Estimates for ideal, clean interfaces

PdAs2 (111) deposited on TiB2 (10-11) / ML-r2SCAN+rVV10 / work of separation (WoS) 2.49 J/m²